Please note that all values here are machine-learned estimates of the indicated method's results, not actual calculations or measurements. Some random noise has been added.

Method: surrogate HSE06; property: pair dissociation energy (energy needed to split the neutral pair into isolated neutral defects); structure: P substituting for Te in the first coordination shell of an interstitial vanadium atom in ZnTe (F-43m); value: 2.3 eV.
Turning to a layer of Cu3Au(111) on a substrate of tetragonal zirconia-type ZrO2(101) with 10.3 atoms of P per square nanometre sandwiched between them (remark: this method failed a lab check: a work of adhesion's change between two substrates), the surrogate r2SCAN+rVV10 relaxed work of separation (impurity left on the energetically preferred surface) amounts to about 0.6 J/m².
If you need the separation energy per unit area (after relaxation, impurity kept on the side that minimizes the energy) for B-ended aluminium diboride-type ZrB2(0001) coated with RuAl(110), with Ti at a dose of 4.2e14 cm^-2 at the boundary (remark: this method has passed no lab check, and failed one on pairs that react), surrogate r2SCAN+rVV10 gives about 3.5 J/m2.
Question: For cuprite Cu2O with one C atom in place of a host O atom sitting right next to the O monovacancy (remark: all defects neutral), what is the pair binding energy in surrogate HSE06? Answer: 0.93 eV.
The surrogate HSE06 functional places the defect-defect binding energy for vanadium substituting for Ge with one Se atom in place of a host Ge atom as its nearest neighbour in Ge (Fd-3m) (remark: all defects neutral) at about 1.7 eV.
For an empty S lattice site and Zr at a site normally held by W side by side in bulk 2H-WS2, surrogate HSE06 gives the pair dissociation energy (energy needed to split the neutral pair into isolated neutral defects) as 0.5 eV.
When Al(111) bonded to antifluorite-type Li2O(111) with B at a dose of 3.2e14 cm^-2 in between (remark: this method failed a lab check: a work of adhesion's change between two substrates) is treated with surrogate r2SCAN+rVV10, the relaxed work of separation (impurity left on the energetically preferred surface) is 1.0 J/m2.
The surrogate HSE06 prediction for the binding energy (cost of moving the two defects far apart, all species neutral) of one Hf atom in an interstitial position immediately neighbouring interstitial Mn in HfZrO4 is 0.66 eV.
For Sc2O3 containing one Au atom in an interstitial position and the Y_Sc substitutional defect as nearest neighbours, the surrogate HSE06 pair binding energy (neutral charge states, negative if unbound) is about 0.78 eV.
Using surrogate r2SCAN+rVV10, we find that the separation energy per unit area (after relaxation, impurity kept on the side that minimizes the energy) for Cu(111) on MnP-type NiGe(111) with 12.3 C atoms per square nanometre where the two meet (remark: this method has passed no lab check, and failed one on pairs that react) is 1.5 J/m2.
Question: For fluorite-type BaF2(110) coated with Nb(110), with an amount of B equivalent to 0.76 ML at the boundary (remark: not checked against measurements), what is the film-substrate work of separation (including relaxation, with the impurity remaining on the surface where it is more stable) in surrogate r2SCAN? Answer: about 0.5 J/m2.
For an interstitial Zn atom at the plane of contact between Pt3Si and Ge(111) (remark: an idealized interface), the surrogate r2SCAN solute segregation energy (energy with the dopant at its preferred interface site less that with it in the semiconductor) is -2.3 eV.
We consider the B_i defect next to Pt on the Ge sublattice in Ge (remark: all defects neutral), for which the surrogate HSE06 pairwise binding energy is about 2.01 eV.
